Machine-learning estimates, not calculations

Within estimated r2SCAN+rVV10, tetragonal NbTe₄ (100) on tetragonal Ta₄N₅ (100) is found to have a work of separation W_sep of 1.42 J m-2.
rhombohedral AgInO₂ (01-12) on cubic KTaO₃ (110) was studied in estimated r2SCAN+rVV10, where its work of separation W_sep equals 1.11 J m-2.
Within estimated r2SCAN+rVV10, Pm-3m FeRh(100) on Cmcm CaAg(111) is found to have a work of separation W_sep of 2.69 J m-2.
I-42m V3S(100) on F-43m GaN(100) was studied in estimated r2SCAN+rVV10 (remark: this method failed a lab check: work of separation), where its work of separation W_sep equals 4.73 J m-2.
Within estimated r2SCAN+rVV10, fcc Cu (111) on hexagonal Mo₂GaC (0001) is found to have a work of separation W_sep of 4.35 J m-2.
Pm-3m TaIr3(100) on Pm-3m ScF3(110) was studied in estimated r2SCAN+rVV10 (remark: this method failed a lab check: work of separation), where its work of separation W_sep equals 1.46 J m-2.
Within estimated r2SCAN+rVV10, an In (101) coating on rock salt-type MgO (001) (remark: this method failed a lab check: a work of adhesion's change between two substrates) is found to have a work of separation W_sep of 0.4 J m-2.
Within estimated r2SCAN+rVV10, hexagonal Cr₂AlC (0001) on hexagonal SrPd₅ (0001) is found to have a work of separation W_sep of 4.97 J m-2.
Within estimated r2SCAN+rVV10, Pm-3m Sr3SnO(100) on P63/mmc NiSb(10-10) is found to have a work of separation W_sep of 1.52 J m-2.
a La (111) coating on N-ended TaN (10−12) (tungsten carbide type) was studied in estimated r2SCAN+rVV10 (remark: this method has passed no lab check, and failed one on pairs that react), where its work of separation W_sep equals 3.26 J m-2.
Within estimated r2SCAN+rVV10, tetragonal Ni₃P (110) on L12 HfIr₃ (100) is found to have a work of separation W_sep of 4.16 J m-2.
hcp Os (0001) on rhombohedral PtTe (0001) was studied in estimated r2SCAN+rVV10, where its work of separation W_sep equals 1.87 J m-2.
L10 NbIr (101) on 4H SiC (11-20) was studied in estimated r2SCAN+rVV10 (remark: this method failed a lab check: work of separation), where its work of separation W_sep equals 4.02 J m-2.
bcc Nb (110) on cubic NiMnSb (100) was studied in estimated r2SCAN+rVV10, where its work of separation W_sep equals 3.7 J m-2.
F-43m ZnSe(111)A on P-3m1 ZrSe2(0001) was studied in estimated r2SCAN+rVV10, where its work of separation W_sep equals 0.37 J m-2.
Within estimated r2SCAN+rVV10, Pnnm FeAs2(101) on P4/nmm BaZrN2(001) is found to have a work of separation W_sep of 1.01 J m-2.
tetragonal ScPO₄ (100) on orthorhombic SiSe₂ (100) was studied in estimated r2SCAN+rVV10, where its work of separation W_sep equals 0.17 J m-2.
Within estimated r2SCAN+rVV10, hexagonal Zr₅Al₃C (0001) on cubic CoAl (110) is found to have a work of separation W_sep of 3.63 J m-2.
marcasite-type NiSb₂ (010) on cubic ZrB₁₂ (100) was studied in estimated r2SCAN+rVV10, where its work of separation W_sep equals 1.5 J m-2.
cubic YMg (110) on tetragonal NbAs (103) was studied in estimated r2SCAN+rVV10, where its work of separation W_sep equals 2.5 J m-2.
Within estimated r2SCAN+rVV10, R-3c LaAlO3(0001) on P-31m PbSb2O6(11-20) is found to have a work of separation W_sep of 2.08 J m-2.
tetragonal Fe₂B (001) on defect chalcopyrite ZnIn₂Se₄ (001) was studied in estimated r2SCAN+rVV10 (remark: this method failed a lab check: work of separation), where its work of separation W_sep equals 2.32 J m-2.
c-BN (111)A on trigonal SrGeTeO₆ (0001) was studied in estimated r2SCAN+rVV10, where its work of separation W_sep equals 1.21 J m-2.
hexagonal ZrB₂ (0001) on trigonal Tm₂O₂S (0001) was studied in estimated r2SCAN+rVV10 (remark: this method failed a lab check: work of separation), where its work of separation W_sep equals 2.82 J m-2.
orthorhombic Cu₂SnTe₃ (010) on fcc Ag (110) was studied in estimated r2SCAN+rVV10, where its work of separation W_sep equals 0.99 J m-2.
Within estimated r2SCAN+rVV10, Ni(111) on Ti2N(110) (anti-rutile structure) (remark: this method has passed no lab check, and failed one on pairs that react) is found to have a work of separation W_sep of 3.87 J m-2.
tetragonal Bi₂OS₂ (001) on scheelite-type SrZnF₄ (101) was studied in estimated r2SCAN+rVV10, where its work of separation W_sep equals 0.47 J m-2.
Within estimated r2SCAN+rVV10, tetragonal CuMnAs (100) on CrB-type NiB (110) is found to have a work of separation W_sep of 2.84 J m-2.
Within estimated r2SCAN+rVV10, a Zn (0001) coating on ζ-Fe2N-type Mo₂C (110) (remark: this method has passed no lab check, and failed one on pairs that react) is found to have a work of separation W_sep of 3.14 J m-2.
hexagonal NbAu₂ (10-10) on apatite Ca₅P₃O₁₂F (0001) was studied in estimated r2SCAN+rVV10 (remark: this method failed a lab check: work of separation), where its work of separation W_sep equals 1.23 J m-2.
Within estimated r2SCAN+rVV10, orthorhombic BiVO₄ (010) on tetragonal HfO₂ (100) is found to have a work of separation W_sep of 1.29 J m-2.
Within estimated r2SCAN+rVV10, orthorhombic ZrTe₅ (010) on tetragonal CuAu (110) is found to have a work of separation W_sep of 0.86 J m-2.